Surrogate-model predictions for known or invented materials (not first-principles results).

## MgCl2 (0001) deposited on Ti3AlC (100), coincidence cell 3
ML-r²SCAN+rVV10 results
remark: this method failed a lab check
work of interfacial separation: 0.34 J m⁻²

## Li6Nb2MoO9 in C2/c
ML-r2SCAN results
formation energy per atom: -2.46 eV atom⁻¹

## AgAu2KPt2 in Cmmm
ML-r2SCAN results
shear modulus: 43.5 GPa

## amorphous Sn76Sr24 oxide
ML-r²SCAN+rVV10 results
remark: a learned potential made the glass
ΔE_form: -2.02 eV atom⁻¹